Estimated by a model fitted to DFT

formula	space group	case	method	remark	result
4H-SiC	P63mc	B on Si's site next to interstitial vanadium (V, which isn't a vacancy)	estimated HSE06 hybrid DFT	shallow levels aren't counted	(+/2+) level relative to the valence band maximum 1.28 eV
zinc monoxide	-	Sr-Te pair (SrZn–TeO)	estimated HSE06 hybrid DFT	shallow levels aren't counted	(2+/3+) level relative to the valence band maximum 0.09 eV
monoclinic gallium sesquioxide	-	complex formed by a N-on-O substitution and vanadium at an interstitial site	surrogate HSE06 hybrid DFT	shallow levels aren't counted	(2+/4+) level relative to the valence band maximum 0.83 eV
monoclinic zirconium(IV) oxide	P2₁/c, monoclinic	W-Cr pair (W_Zr–Crᵢ)	ML-HSE06 hybrid DFT	shallow levels aren't counted	(0/+) level relative to the valence band maximum 3.86 eV
elemental silicon	-	Bi-Na pair (Bi_Si–Naᵢ)	ML-predicted HSE06 hybrid DFT	shallow levels aren't counted	(0/+) level relative to the valence band maximum 0.95 eV
rhombohedral lanthanum aluminium oxide	-	Sr-F pair (Sr_Al–Fᵢ)	ML-predicted HSE06 hybrid DFT	shallow levels aren't counted	(2-/0) level relative to the valence band maximum 1.32 eV
aluminium nitride	-	As-Zr pair (AsN–ZrAl)	ML-predicted HSE06 hybrid DFT	shallow levels aren't counted	(0/+) level relative to the valence band maximum 4.31 eV
monoclinic hafnium(IV) oxide	-	Sr-Na pair (Sr_Hf–Naᵢ)	ML-HSE06 hybrid DFT	shallow levels aren't counted	(-/+) level relative to the valence band maximum 1.05 eV
gallium monoarsenide	-	Ga-Sc pair (GaAs–ScGa)	ML-predicted HSE06 hybrid DFT	shallow levels aren't counted	(-/0) level relative to the valence band maximum 0.58 eV
sinoite (disilicon dinitride oxide)	-	Mg-Na pair (Mg_Si–Naᵢ)	ML-HSE06 hybrid DFT	shallow levels aren't counted	(-/0) level relative to the valence band maximum 1.37 eV
germanium	-	S-Li pair (S_Ge–Liᵢ)	ML-HSE06 hybrid DFT	shallow levels aren't counted	(-/+) level relative to the valence band maximum 0.73 eV
2H-tungsten(IV) selenide	-	Si-F pair (Si_W–Fᵢ)	ML-predicted HSE06 hybrid DFT	shallow levels aren't counted	(3-/2-) level relative to the valence band maximum 1.2 eV
ordered Hf₀.₅Zr₀.₅O₂	Pc, monoclinic	vacancy-Fe pair (V_Zr–Feᵢ), alloy in an ordered configuration	estimated HSE06 hybrid DFT	shallow levels aren't counted	(2-/-) level relative to the valence band maximum 2.97 eV
molybdenite (moly disulfide)	P6₃/mmc, hexagonal	Zn-K pair (Zn_Mo–Kᵢ)	ML-estimated HSE06 hybrid DFT	shallow levels aren't counted	(-/0) level relative to the valence band maximum 0.23 eV
zinc-blende InP	F-43m	C on In's site next to O on P's site	ML-predicted HSE06 hybrid DFT	shallow levels aren't counted	(+/2+) level relative to the valence band maximum 0.82 eV
bixbyite diindium trioxide	Ia3̄, cubic	F-Li pair (FO–LiIn)	ML-HSE06 hybrid DFT	shallow levels aren't counted	(0/+) level relative to the valence band maximum 0.72 eV